Estimated by a model fitted to DFT

{"compound": "silicon carbide", "space_group": "P63mc", "system": "vacancy-mediated I diffusion on the Si sublattice, 4H, +1 charge state", "method": "ML-predicted HSE06", "migration barrier [eV]": 6.26}
{"compound": "LAO", "space_group": "R-3c", "system": "diffusion of interstitial Sb, rhombohedral, +3 charge state", "method": "estimated HSE06", "migration barrier [eV]": 1.72}
{"compound": "hafnia", "space_group": "Pca21", "system": "vacancy-mediated Ba diffusion on the Hf sublattice, polar orthorhombic, -6 charge state", "method": "ML-predicted r²SCAN", "migration barrier [eV]": 3.05}
{"compound": "cadmium telluride", "space_group": "F-43m", "system": "vacancy-mediated Si diffusion on the Cd sublattice, zinc-blende, neutral", "method": "surrogate HSE06", "migration barrier [eV]": 2}
{"compound": "gallium(III) oxide", "space_group": "C2/m", "system": "diffusion of interstitial Ni, β-phase, +3 charge state", "method": "ML-predicted HSE06", "migration barrier [eV]": 0.59}
{"compound": "yttrium fluoride", "space_group": "Pnma", "system": "diffusion of interstitial Hf, orthorhombic, +4 charge state", "method": "ML-predicted r²SCAN", "migration barrier [eV]": 2.39}
{"compound": "calcium fluoride", "space_group": "Fm-3m", "system": "vacancy-mediated Te diffusion on the F sublattice, fluorite-type, neutral", "method": "ML-estimated r²SCAN", "migration barrier [eV]": 2.2}
{"compound": "silicon", "space_group": "Fd-3m", "system": "diffusion of interstitial Cu, diamond-cubic, -1 charge state", "method": "ML-predicted r²SCAN", "migration barrier [eV]": 0.49}
{"compound": "niobium", "space_group": "Im-3m", "system": "vacancy-mediated P diffusion on the Nb sublattice, bcc", "method": "surrogate r²SCAN", "migration barrier [eV]": 1.08}
{"compound": "zirconium silicate", "space_group": "I41/amd", "system": "diffusion of interstitial In, zircon-type, +3 charge state", "method": "surrogate HSE06", "migration barrier [eV]": 0.4}
{"compound": "indium(III) oxide", "space_group": "Ia-3", "system": "diffusion of interstitial Mn, bixbyite, +1 charge state", "method": "estimated r²SCAN", "migration barrier [eV]": 0.83}
{"compound": "beryllium oxide", "space_group": "P63mc", "system": "vacancy-mediated P diffusion on the O sublattice, wurtzite, -1 charge state", "method": "ML-estimated r²SCAN", "migration barrier [eV]": 5.1}
{"compound": "AlN", "space_group": "P63mc", "system": "Si migration by the vacancy mechanism, wurtzite, on N's site, paired with a vacancy of N, charge +2", "method": "surrogate HSE06", "migration barrier [eV]": 3.89}
{"compound": "aluminum oxide", "space_group": "R-3c", "system": "vacancy-mediated As diffusion on the O sublattice, corundum, -1 charge state", "method": "ML-predicted r²SCAN", "migration barrier [eV]": 4.74}
{"compound": "GeO2", "space_group": "P42/mnm", "system": "Sb migration by the interstitial mechanism, rutile, charge +5", "method": "ML-estimated r²SCAN", "migration barrier [eV]": 2.1}
{"compound": "SnO", "space_group": "P4/nmm", "system": "Ti migration by the interstitial mechanism, tetragonal, charge +3", "method": "surrogate r²SCAN", "migration barrier [eV]": 1.08}
{"compound": "germanium", "space_group": "Fd-3m", "system": "diffusion of interstitial Co, diamond-cubic, neutral", "method": "surrogate r²SCAN", "migration barrier [eV]": 0.15}
{"compound": "lanthana", "space_group": "P-3m1", "system": "vacancy-mediated Te diffusion on the O sublattice, hexagonal, +2 charge state", "method": "surrogate r²SCAN", "migration barrier [eV]": 2.36}
{"compound": "boron arsenide", "space_group": "F-43m", "system": "vacancy-mediated Cu diffusion on the B sublattice, zinc-blende, -1 charge state", "method": "ML-r²SCAN", "migration barrier [eV]": 3.39}
{"compound": "Cu", "space_group": "Fm-3m", "system": "O migration by the vacancy mechanism, fcc, on Cu's site, paired with a vacancy of Cu", "method": "ML-predicted r²SCAN", "migration barrier [eV]": 0.89}
{"compound": "tungsten diselenide", "space_group": "P63/mmc", "system": "diffusion of interstitial Ti, bulk 2H, +1 charge state", "method": "estimated HSE06", "migration barrier [eV]": 1.47}
{"compound": "zirconium dioxide", "space_group": "P21/c", "system": "vacancy-mediated Ga diffusion on the O sublattice, monoclinic, +1 charge state", "method": "estimated r²SCAN", "migration barrier [eV]": 2.74}
{"compound": "zinc telluride", "space_group": "F-43m", "system": "diffusion of interstitial Be, zinc-blende, +2 charge state", "method": "estimated r²SCAN", "migration barrier [eV]": 0.55}
{"compound": "hafnium silicate", "space_group": "I41/amd", "system": "diffusion of interstitial P, zircon-type, +3 charge state", "method": "ML-estimated r²SCAN", "migration barrier [eV]": 1.74}
{"compound": "titanium disilicide", "space_group": "Fddd", "system": "vacancy-mediated C diffusion on the Ti sublattice, C54", "method": "ML-predicted r²SCAN", "migration barrier [eV]": 3.44}
{"compound": "titanium dioxide", "space_group": "I41/amd", "system": "diffusion of interstitial Ta, anatase, +2 charge state", "method": "ML-r²SCAN", "migration barrier [eV]": 1.52}
{"compound": "Cu2O", "space_group": "Pn-3m", "system": "Pt migration by the interstitial mechanism, cuprite, charge 0", "method": "estimated r²SCAN", "migration barrier [eV]": 0.83}
{"compound": "titanium carbide", "space_group": "Fm-3m", "system": "vacancy-mediated Pt diffusion on the Ti sublattice, rock-salt", "method": "ML-predicted r²SCAN", "migration barrier [eV]": 5.09}
{"compound": "aluminum arsenide", "space_group": "F-43m", "system": "diffusion of interstitial N, zinc-blende, -2 charge state", "method": "surrogate r²SCAN", "migration barrier [eV]": 1.66}
{"compound": "magnesium oxide", "space_group": "Fm-3m", "system": "vacancy-mediated Nb diffusion on the Mg sublattice, rock-salt, +1 charge state", "method": "estimated HSE06", "migration barrier [eV]": 3.65}
{"compound": "SiGe", "space_group": "F-43m", "system": "Co migration by the interstitial mechanism, ordered zinc-blende, charge 0", "method": "surrogate HSE06", "migration barrier [eV]": 0.41}
{"compound": "yttria", "space_group": "Ia-3", "system": "diffusion of interstitial Co, bixbyite, +2 charge state", "method": "estimated r²SCAN", "migration barrier [eV]": 1.15}